Estimates, from a fitted model

Columns: ML-estimated incompressibility [GPa]; ML-estimated thermal conductivity κ [W/(cm K)]; ML-estimated enthalpy of formation ΔH_f [eV/atom]
Ga0.97Sn0.03P | 85 0.415 -0.50
tetragonal Y2Co0.8Ni0.2Ga8 (P4/mmm, no. 123) | 85 0.295 -0.50
Cmcm SmSn0.4Ge1.6 | 70 0.117 -0.72
LiHfGaSi2O8 | 126 0.0295 -3.07
Sr2AsO4 | 85 0.0238 -2.71
LiAl3(PO3)2 | 87 0.050 -2.81
Pb3SO5 | 32.2 0.0135 -1.33
ZnB2F8 | 19.8 0.0262 -2.96
Zr0.1Al1.9F2.1 | 61 0.0332 -2.60
Na7Al13 | 47.2 0.353 -0.03
Ti2MnCoO6 | 169 0.0304 -2.67
Zn3Cr2(GeO4)3 | 174 0.0377 -2.07
Co2Ta3Dy5O18 | 178 0.0186 -3.23
SrB4 | 144 0.208 -0.43
NaCaBe2F7 | 55 0.0237 -3.69
Nd3SbO3 | 91 0.0168 -3.00
Zr2.86N3.21O0.79 | 221 0.066 -2.16
GaN3SiZn | 203 0.154 -0.92
Pnnm CrO4 | 13.2 0.0372 -1.07
TiGa7Pt2 | 118 0.116 -0.52
MnTi2Sr2O8 | 122 0.0201 -3.09
Zr2Ge | 125 0.284 -0.84
Zn0.9Fe0.1Se | 62 0.0414 -0.80
orthorhombic NdCo6In6 (Cmcm, no. 63) | 111 0.089 -0.16
TiZr4InGaC3 | 141 0.222 -0.88
Cd2Al6 | 68 1.10 0.04
DyCuGe | 93 0.081 -0.69
Sn3Te2 | 36.7 0.099 -0.23
Ba2NiO2Cd2S2 | 63 0.0169 -1.68
Ni0.15Pd0.85S2 | 48.0 0.195 -0.29
SmHgWClO4 | 71 0.0147 -2.36
LaSi3 | 79 0.186 -0.51